## Nb4Co5Sb5 (space group No. 182)
ML-r2SCAN meta-GGA results
elastic anisotropy (universal index): 0.033

## C28H20CuN6O8S2 (space group No. 2)
ML-r2SCAN+rVV10 results
elastic anisotropy (universal index): 6.0

## In3ZrBr7 (space group No. 1)
ML-r2SCAN+rVV10 results
elastic anisotropy (universal index): 1.13

## BaMn(PO4)ClBr (space group P21/c)
ML-r2SCAN+U results
elastic anisotropy (universal index): 0.74

## Ca2Zn3As2Se2 (space group No. 88)
ML-r2SCAN meta-GGA results
elastic anisotropy (universal index): 0.59

## InAg2Pd3Pt3Au3 (space group No. 99)
ML-r2SCAN meta-GGA results
elastic anisotropy (universal index): 1.32

## HgH16C15Br2N14 (space group P-1)
ML-r2SCAN+rVV10 results
elastic anisotropy (universal index): 4.5

## GdNbO4 (space group No. 15)
ML-r2SCAN meta-GGA results
elastic anisotropy (universal index): 0.65

## SrZn2V2O8 (space group No. 147)
ML-r2SCAN meta-GGA results
elastic anisotropy (universal index): 0.61

## IrCuZn6 (space group No. 25)
ML-r2SCAN meta-GGA results
elastic anisotropy (universal index): 0.59

## Fe3Co2Rh3 (space group No. 71)
ML-r2SCAN meta-GGA results
elastic anisotropy (universal index): 0.79

## AlInAg6C3 (space group No. 59)
ML-r2SCAN meta-GGA results
elastic anisotropy (universal index): 2.21

## Ge12H16Cu3N16O2 (space group C2/m)
ML-r2SCAN+rVV10 results
elastic anisotropy (universal index): 2.9

## Nb4V3Mo4 (space group No. 12)
ML-r2SCAN meta-GGA results
elastic anisotropy (universal index): 1.24

## Co4Ga3Ni (space group P4/mmm)
ML-r2SCAN meta-GGA results
elastic anisotropy (universal index): 1.16

## Co7Mo3W3 (space group No. 225)
ML-r2SCAN meta-GGA results
elastic anisotropy (universal index): 0.279

## MgPd6P4 (space group P-6m2)
ML-r2SCAN meta-GGA results
elastic anisotropy (universal index): 0.37

## ScSb (space group No. 225)
ML-r2SCAN+rVV10 results
elastic anisotropy (universal index): 0.97

## ZrGe7O16 (space group No. 5)
ML-r2SCAN meta-GGA results
elastic anisotropy (universal index): 1.67

## ScPt5 (space group Cmmm)
ML-r2SCAN meta-GGA results
elastic anisotropy (universal index): 0.40

## Sc3Si2SnSb3O18 (space group No. 81)
ML-r2SCAN meta-GGA results
elastic anisotropy (universal index): 0.87

## BaZnMoO4 (space group No. 74)
ML-r2SCAN+U results
elastic anisotropy (universal index): 0.92

## La2Rh2Ge (space group No. 71)
ML-r2SCAN meta-GGA results
elastic anisotropy (universal index): 2.26

## Ba2VGeO6 (space group No. 225)
ML-r2SCAN+U results
elastic anisotropy (universal index): 0.221

## Na3TaSe2S2 (space group No. 181)
ML-r2SCAN+rVV10 results
elastic anisotropy (universal index): 0.44

## Ba2NdAgO6 (space group Fm-3m)
ML-r2SCAN meta-GGA results
elastic anisotropy (universal index): 0.79

## Co2TeBr2 (space group No. 119)
ML-r2SCAN+rVV10 results
elastic anisotropy (universal index): 1.41

## TiNb2C3 (space group No. 71)
ML-r2SCAN meta-GGA results
elastic anisotropy (universal index): 0.075

## Hf2Ga2FeB7 (space group No. 191)
ML-r2SCAN meta-GGA results
elastic anisotropy (universal index): 0.75

## BeNiSi2As4 (space group I-4)
ML-r2SCAN meta-GGA results
elastic anisotropy (universal index): 0.56

## Mg4Zr3TiIn8 (space group No. 99)
ML-r2SCAN meta-GGA results
elastic anisotropy (universal index): 0.264

## MgPd4Ga3 (space group No. 166)
ML-r2SCAN meta-GGA results
elastic anisotropy (universal index): 2.08